Q: What does ML-r2SCAN+U give for Sn2CrO4Cl (Pbcm, orthorhombic)?
A: The θ_Debye is 352 K.

Task: estimate the ML-r²SCAN result for TiTa2N3 (Pnma).
Answer: lowest bare plasma energy over all polarisations 5.70 eV

Q: What does ML-r2SCAN with spin–orbit coupling give for TlSb3O8 (P-3, trigonal)?
A: The conduction-band spin-splitting coefficient α is 0.0000 eV Å.

Q: What does ML-r²SCAN give for Ba2LuBiO6 (R-3)?
A: The electron Fröhlich coupling constant is 2.04.